{"formula": "lithium bromide (100) [Fm-3m]/bismuth vanadate (010) [C2/c]", "xc": "ML-r2SCAN+rVV10 with HSE06 band edges", "conduction band step from the substrate to the film [eV]": 3.62}
{"formula": "zinc selenide (110) [F-43m]/calcium molybdate (101) [I41/a]", "xc": "ML-r2SCAN+rVV10 with HSE06 band edges", "conduction band step from the substrate to the film [eV]": -0.02}
{"formula": "silver tetrafluoroaurate (110) [I4/mcm]/magnesium metavanadate (001) [C2/m]", "xc": "ML-r2SCAN+rVV10 with HSE06 band edges", "conduction band step from the substrate to the film [eV]": -1.39}
{"formula": "carbon(111) [Fd-3m]/cadmium selenide (110) [F-43m]", "xc": "ML-r2SCAN+rVV10 with HSE06 band edges", "conduction band step from the substrate to the film [eV]": 3.86}
{"formula": "KErS2(0001) [R-3m]/tungsten diselenide (0001) [P63/mmc]", "xc": "ML-r2SCAN+rVV10 with HSE06 band edges", "remark": "4f levels left out", "conduction band step from the substrate to the film [eV]": 2.72}
{"formula": "SrCaGe(100) [Pnma]/tungsten diselenide (0001) [P63/mmc]", "xc": "ML-r2SCAN+rVV10 with HSE06 band edges", "conduction band step from the substrate to the film [eV]": 0.48}
{"formula": "F-43m InAs(110) on P21 Te2O5(100)", "xc": "ML-r2SCAN+rVV10 with HSE06 band edges", "conduction band step from the substrate to the film [eV]": -0.82}
{"formula": "barium magnesium tungstate (111) [Fm-3m]/barium stannate (110) [Pm-3m]", "xc": "ML-r2SCAN+rVV10 with HSE06 band edges", "conduction band step from the substrate to the film [eV]": 2.61}
{"formula": "sodium bifluoride (01-12) [R-3m]/Na2HgO2(001) [I4/mmm], lattice match 3", "xc": "ML-r2SCAN+rVV10 with HSE06 band edges", "conduction band step from the substrate to the film [eV]": 1.83}
{"formula": "P4/nmm BiOBr(001) on Fm-3m SnF3(100)", "xc": "ML-r2SCAN+rVV10 with HSE06 band edges", "conduction band step from the substrate to the film [eV]": -1.12}
{"formula": "Ibam SiS2(010) on Pbcn Rh2S3(100)", "xc": "ML-r2SCAN+rVV10 with HSE06 band edges", "conduction band step from the substrate to the film [eV]": 0.88}
{"formula": "P42/m PdS(101) on F-43m InAs(110)", "xc": "ML-r2SCAN+rVV10 with HSE06 band edges", "conduction band step from the substrate to the film [eV]": 0.18}